Approximate values from a learned model (not first-principles results)

With ML-r2SCAN+rVV10, we obtain for Cr(110) on Ta2C(01−12) (anti-CdI2 structure) (remark: this method failed a lab check) an ideal work of separation of 3.74 J/m^2.
Calculations on the Hf-terminated SrHfO3(010)/Ga(010) interface with ML-r2SCAN+rVV10 (remark: this method failed a lab check) yield an ideal work of separation of 0.95 J/m^2.
Calculations on the Al2SiO5(001)/Co(0001) interface with ML-r2SCAN+rVV10 (remark: this method failed a lab check) yield an ideal work of separation of 1.02 J/m^2.
With ML-r2SCAN+rVV10, we obtain for Cr(110) on BeO(11−20) (wurtzite structure) (remark: this method failed a lab check) an ideal work of separation of 1.11 J/m^2.
Calculations on the VN(001)/Sr(111) interface with ML-r2SCAN+rVV10 (remark: this method failed a lab check) yield an ideal work of separation of 1.33 J/m^2.
With ML-r2SCAN+rVV10, we obtain for the NbB(111)/Fe(110) interface (remark: this method failed a lab check) an ideal work of separation of 4.60 J/m^2.
Calculations on Al(111) on Sr-ended SrZrO3(101) (orthorhombic perovskite structure) with ML-r2SCAN+rVV10 (remark: this method failed a lab check) yield an ideal work of separation of 1.08 J/m^2.
Calculations on the CoSi(001)/Au(001) interface with ML-r2SCAN+rVV10 (remark: this method failed a lab check) yield an ideal work of separation of 2.64 J/m^2.
Calculations on the VB(101)/Li(110) interface with ML-r2SCAN+rVV10 (remark: this method failed a lab check) yield an ideal work of separation of 2.27 J/m^2.
With ML-r2SCAN+rVV10, we obtain for the TaN-terminated Ta2N(11−21)/Tl(0001) interface (remark: this method failed a lab check) an ideal work of separation of 1.75 J/m^2.
Calculations on the YPO4(100)/Rh(001) interface with ML-r2SCAN+rVV10 (remark: this method failed a lab check) yield an ideal work of separation of 1.01 J/m^2.
Calculations on the HfC(110)/Pd(001) interface with ML-r2SCAN+rVV10 (remark: this method failed a lab check) yield an ideal work of separation of 4.62 J/m^2.
Calculations on Rh(001) on C-ended W2C(110) (ζ-Fe2N structure) with ML-r2SCAN+rVV10 (remark: this method failed a lab check) yield an ideal work of separation of 4.30 J/m^2.
Calculations on the N-terminated Ti3AlN(111)/Au(111) interface with ML-r2SCAN+rVV10 (remark: this method failed a lab check) yield an ideal work of separation of 2.56 J/m^2.
With ML-r2SCAN+rVV10, we obtain for the PtSi(210)/Rh(111) interface (remark: this method failed a lab check) an ideal work of separation of 3.72 J/m^2.
With ML-r2SCAN+rVV10, we obtain for the zinc blende-structured BN(110)/Pd(111) interface (remark: this method failed a lab check) an ideal work of separation of 1.73 J/m^2.